A fitted model's guesses for materials that may not exist:

Au3SnBi2 (Cmcm) | ML-r2SCAN+rVV10 | formation energy from the elements -0.04 eV per atom